CdMgS (93.75% Cd)/InGaAs (62.5% In) heterojunction (substrate: In0.25Ga0.75Sb(001)) by ML-HSE06+SOC (remark: this method failed a lab check) => valence band offset (Cd0.9375Mg0.0625S relative to In0.625Ga0.375As) -1.26 eV
In0.5625Al0.4375As0.9375P0.0625/GaN0.0625P0.9375 heterojunction (substrate: Si0.4375Ge0.5625(001)) by ML-HSE06+SOC (remark: this method failed a lab check) => valence band offset (In0.5625Al0.4375As0.9375P0.0625 relative to GaN0.0625P0.9375) 0.31 eV